Estimates for ideal, clean interfaces

cubic LaZn (111)/tetragonal TiSb2 (112) by ML-estimated r2SCAN+rVV10 → work of separation 2.31 J/m²
cubic ErMg (100)/trigonal Tm2O2S (0001) by ML-estimated r2SCAN+rVV10 (remark: this method failed a lab check: work of separation) → work of separation 2.39 J/m²
C2/m TaSb2(001) on Fm-3m Rh(100) by ML-estimated r2SCAN+rVV10 → work of separation 4.63 J/m²
hexagonal Zr3Al3C5 (0001)/hexagonal Hf (10-10) by ML-estimated r2SCAN+rVV10 → work of separation 3.09 J/m²
P-6m2 WC(10-11) on Fm-3m PrH2(111) by ML-estimated r2SCAN+rVV10 → work of separation 2.68 J/m²
tetragonal YSi2 (101)/orthorhombic Ti3B4 (001) by ML-estimated r2SCAN+rVV10 → work of separation 3 J/m²
I4/mmm TaNi2(001) on Fm-3m NaCl(110) by ML-estimated r2SCAN+rVV10 (remark: this method failed a lab check: work of separation) → work of separation 0.68 J/m²
tetragonal ZrO2 (001)/hexagonal InN (10-10) by ML-estimated r2SCAN+rVV10 → work of separation 1.28 J/m²